Surrogate-model predictions

CoPt(101)/CdGeAs₂(101) interface; estimated r²SCAN+rVV10 (remark: this method failed a lab check: work of separation); work of separation: 1.7 J/m²
P21/c HfO2(10-1) on Pmc21 AlInN2(010) [wurtzite (10-10)]; estimated r²SCAN+rVV10; work of separation: 2.1 J/m²
CuAu(101) coating on ZrSi₂(001); estimated r²SCAN+rVV10 (remark: this method has passed no lab check, and failed one on pairs that react); work of separation: 2.6 J/m²
Fm-3m Co2MnGa(100) on P-4m2 AlGaAs2(001) [zincblende (100)]; estimated r²SCAN+rVV10 (remark: this method failed a lab check: work of separation); work of separation: 2.4 J/m²
Ca(001) coating on Li₂O(111); estimated r²SCAN+rVV10 (remark: this method failed a lab check: a work of adhesion's change between two substrates); work of separation: 0.4 J/m²
MnSb(10-10)/Nb(110) interface; estimated r²SCAN+rVV10; work of separation: 2.7 J/m²
Mo₃B₂(100)/HfGe₂(010) interface; estimated r²SCAN+rVV10; work of separation: 3.8 J/m²
Fe(111)/Mo₃Ga(100) interface; estimated r²SCAN+rVV10; work of separation: 4.7 J/m²